SrTi₅O₁₁ (#14) by ML-r²SCAN => hole mass 5.6 m₀
LaMn₇I₂Br₆O₈ (#91) by ML-r²SCAN+rVV10 => hole mass 2.95 m₀
CaCuPt₂O₆ (#65) by ML-r²SCAN => hole mass 2.27 m₀
beta-HfB₂O₅ by ML-r²SCAN => hole mass 4.2 m₀